Machine-learning estimates, not calculations

When the nearest-neighbour configuration of the Ni interstitial and a single N atom replacing O in rhombohedral LaAlO3 is calculated with ML-predicted HSE06, the binding energy for N_O(+3) + Ni_i(+4) → N_O–Ni_i(+7) is -1.13 eV. We ran estimated HSE06 on one Si atom in place of a host Hf atom and the Na_i defect side by side in monoclinic HfO2 (remark: shallow levels aren't counted) and found that its transition level for 0/-1 relative to the VBM is 4.71 eV. When Al on Si's site next to Al on Si's site in 4H-SiC is calculated with ML-predicted HSE06, the binding energy at E_F = the valence band's top is 0.23 eV. We ran ML-estimated HSE06 on Al on Hf's site next to Si on Zr's site in HfZrO4 (Pc) (an ordered alloy) (remark: shallow levels aren't counted) and found that its +1/0 level relative to the VBM is 0.96 eV. We ran surrogate r2SCAN on diffusing B interstitials [-1] in Y2O3 (bixbyite) and found that its migration energy is 1.78 eV. When N atom at an interstitial site [+1] in ZrO2 (P21/c) (monoclinic) is calculated with surrogate HSE06, the migration enthalpy is 2.48 eV. We ran surrogate r2SCAN on diffusing N interstitials, q = +1 in zinc-blende ZnTe and found that its migration energy is 0.78 eV. When the first-neighbour pair formed by the N_i defect and one Te atom in place of a host N atom in wurtzite GaN is calculated with ML-predicted HSE06, the neutral complex dissociation energy is 1.15 eV.